amorphous In77Ge10Si10Hf3 oxide; ML-r2SCAN+rVV10 (remark: a learned potential made the glass); density 6.32 g/cm³